| formula | space group | case | functional | isochoric heat capacity [MJ/(m³ K)] |
|---|---|---|---|---|
| SrAgBiS3 | P21/m | at 300 K | ML-r2SCAN+rVV10 | 1.61 |